Machine-learning estimates, not calculations

At the ML-predicted r²SCAN level, Bi migration by the vacancy mechanism in SiC (F-43m) (3C, on C's site, paired with a vacancy of C, charge +2) shows a migration barrier of 7.04 eV.

According to surrogate r²SCAN, vanadium migration by the interstitial mechanism in HfO2 (Pca21) (polar orthorhombic, charge +3) has a migration barrier of 2.56 eV.